Properties predicted by machine learning for possibly hypothetical materials (not simulated directly):

ML-r2SCAN run on Au₅Sn on AlN(0001̄) finished: interfacial energy γ = 1.33 J/m2
ML-r2SCAN run on ErSi on O-terminated diamond(111) finished: interfacial energy γ = -5.92 J/m2
ML-r2SCAN run on Re on AlGaN₂(0001̄) finished: interfacial energy γ = 2.03 J/m2
ML-r2SCAN run on TaPt2 on Si(110) finished: interfacial energy γ = 0.14 J/m2
ML-r2SCAN run on Er₃Si₅ on diamond(100) finished: interfacial energy γ = 3.60 J/m2
ML-r2SCAN run on Nb3Ge on SiGe(001) finished: interfacial energy γ = 0.67 J/m2
ML-r2SCAN run on YPd₃ on Si(100) finished: interfacial energy γ = -0.04 J/m2
ML-r2SCAN run on HfPd₃ on Si(110), with Be segregated at the interface finished: interfacial energy γ = 0.87 J/m2